Estimates from a network trained on simulations for real and hypothetical materials (not calculations)

Task: estimate the ML-r²SCAN result for Ru with Hg in solid solution (550 K).
Answer: free energy of segregation to grain boundaries -0.90 eV

Q: What does ML-r²SCAN give for Cu with Se in solid solution (400 K)?
A: The free energy of segregation to grain boundaries is -0.86 eV.